Estimates for ideal, clean interfaces

compound  functional  ideal work of separation (W$_{sep}$) [J m⁻²]
TiRu (111)/MgCu$_2$ (111) junction  ML-estimated r2SCAN+rVV10  3.6
ZrRh$_3$ (100)/LiZn (100) junction  ML-estimated r2SCAN+rVV10  3.31